Surrogate-model predictions

## polar orthorhombic HfO2, K-on-Hf substitution as a nearest neighbour of Zr at a site normally held by Hf
ML-estimated HSE06 results
remark: shallow levels aren't counted
position of the 0/-1 level above the VBM: 1.03 eV

## C (space group Fd-3m), vacancy-mediated As_C (V_C partner) in charge state +2, diamond-cubic
ML-estimated r2SCAN results
activation energy for migration: 9.01 eV